Surrogate-model predictions

{"compound": "rhombohedral FOY", "system": "Y-vacancy-assisted migration of Y-site La, q=-3", "method": "surrogate DFT (r2SCAN)", "migration barrier [eV]": 3.12}